Properties predicted by machine learning for materials that may not exist.

[an ML model of a dielectric-dependent hybrid + spin-orbit coupling] junction between LaGaO₃ and NaSbO₃ on AgSbO₃(001) (remark: this method failed a lab check): valence band step from NaSbO₃ to LaGaO₃ = 0.67 eV
[an ML model of a dielectric-dependent hybrid + spin-orbit coupling] junction between β-Al₀.₂₅In₀.₂₅Ga₁.₅O₃ and β-Al₀.₅In₀.₅GaO₃ on β-In₀.₂₅Ga₁.₇₅O₃(2̄01) (remark: this method failed a lab check): valence band step from β-Al₀.₅In₀.₅GaO₃ to β-Al₀.₂₅In₀.₂₅Ga₁.₅O₃ = -0.24 eV
[an ML model of a dielectric-dependent hybrid + spin-orbit coupling] junction between β-Al₁.₂₅Ga₀.₇₅O₃ and β-Al₀.₅Ga₁.₅O₃ on β-AlGaO₃(010) (remark: this method failed a lab check): valence band step from β-Al₀.₅Ga₁.₅O₃ to β-Al₁.₂₅Ga₀.₇₅O₃ = -0.15 eV
[an ML model of a dielectric-dependent hybrid + spin-orbit coupling] junction between La₀.₅Y₀.₅Al₀.₅Sc₀.₅O₃ and LaAl₀.₅Y₀.₅O₃ on La₀.₅Bi₀.₅Al₀.₂₅In₀.₇₅O₃(001) (remark: this method failed a lab check): valence band step from LaAl₀.₅Y₀.₅O₃ to La₀.₅Y₀.₅Al₀.₅Sc₀.₅O₃ = -0.01 eV
[an ML model of a dielectric-dependent hybrid + spin-orbit coupling] junction between Ba₀.₅Pb₀.₅Hf₀.₂₅Sn₀.₇₅O₃ and SrHfO₃ on BaSn₀.₇₅Ti₀.₂₅O₃(001) (remark: this method failed a lab check): valence band step from SrHfO₃ to Ba₀.₅Pb₀.₅Hf₀.₂₅Sn₀.₇₅O₃ = 0.48 eV
[an ML model of a dielectric-dependent hybrid + spin-orbit coupling] PbTiO3/LaScO3 on SrTiO3(001) (remark: this method failed a lab check): valence band step from LaScO₃ to PbTiO₃ = 1.06 eV
[an ML model of a dielectric-dependent hybrid + spin-orbit coupling] junction between β-Al₁.₅Ga₀.₅O₃ and β-Al₁.₂₅In₀.₂₅Ga₀.₅O₃ on β-Al₀.₅Ga₁.₅O₃(2̄01) (remark: this method failed a lab check): valence band step from β-Al₁.₂₅In₀.₂₅Ga₀.₅O₃ to β-Al₁.₅Ga₀.₅O₃ = -0.31 eV
[an ML model of a dielectric-dependent hybrid + spin-orbit coupling] junction between BaHf₀.₇₅Ti₀.₂₅O₃ and SrSnO₃ on PbSnO₃(001) (remark: this method failed a lab check): valence band step from SrSnO₃ to BaHf₀.₇₅Ti₀.₂₅O₃ = 0.37 eV
[an ML model of a dielectric-dependent hybrid + spin-orbit coupling] junction between PbHf₀.₂₅Ti₀.₇₅O₃ and SrZr₀.₇₅Hf₀.₂₅O₃ on Ca₀.₅Pb₀.₅Zr₀.₅Sn₀.₅O₃(001) (remark: this method failed a lab check): valence band step from SrZr₀.₇₅Hf₀.₂₅O₃ to PbHf₀.₂₅Ti₀.₇₅O₃ = 1.45 eV
[an ML model of a dielectric-dependent hybrid + spin-orbit coupling] β-In0.25Ga1.75O3/β-In0.5Ga1.5O3 on β-Al1.5In0.5O3(−201) (remark: this method failed a lab check): valence band step from β-In₀.₅Ga₁.₅O₃ to β-In₀.₂₅Ga₁.₇₅O₃ = -0.21 eV
[an ML model of a dielectric-dependent hybrid + spin-orbit coupling] KTaO3/BaHf0.75Ti0.25O3 on BaZrO3(001) (remark: this method failed a lab check): valence band step from BaHf₀.₇₅Ti₀.₂₅O₃ to KTaO₃ = 0.26 eV
[an ML model of a dielectric-dependent hybrid + spin-orbit coupling] NaTaO3/LaAl0.5Y0.5O3 on KTaO3(001) (remark: this method failed a lab check): valence band step from LaAl₀.₅Y₀.₅O₃ to NaTaO₃ = 0.00 eV
[an ML model of a dielectric-dependent hybrid + spin-orbit coupling] PbZr0.75Ge0.25O3/La0.5Y0.5LuO3 on K0.5Ag0.5NbO3(001) (remark: this method failed a lab check): valence band step from La₀.₅Y₀.₅LuO₃ to PbZr₀.₇₅Ge₀.₂₅O₃ = 0.11 eV
[an ML model of a dielectric-dependent hybrid + spin-orbit coupling] junction between β-Al₀.₅In₀.₂₅Ga₁.₂₅O₃ and β-Al₁.₂₅In₀.₂₅Ga₀.₅O₃ on β-Al₀.₅In₀.₅GaO₃(010) (remark: this method failed a lab check): valence band step from β-Al₁.₂₅In₀.₂₅Ga₀.₅O₃ to β-Al₀.₅In₀.₂₅Ga₁.₂₅O₃ = 0.25 eV
[an ML model of a dielectric-dependent hybrid + spin-orbit coupling] junction between SrHfO₃ and Sr₀.₅Ca₀.₅ZrO₃ on PrScO₃(001) (remark: this method failed a lab check): valence band step from Sr₀.₅Ca₀.₅ZrO₃ to SrHfO₃ = 0.02 eV
[an ML model of a dielectric-dependent hybrid + spin-orbit coupling] junction between SrZr₀.₇₅Sn₀.₂₅O₃ and Ba₀.₅Pb₀.₅TiO₃ on SrZr₀.₇₅Sn₀.₂₅O₃(001) (remark: this method failed a lab check): valence band step from Ba₀.₅Pb₀.₅TiO₃ to SrZr₀.₇₅Sn₀.₂₅O₃ = -1.36 eV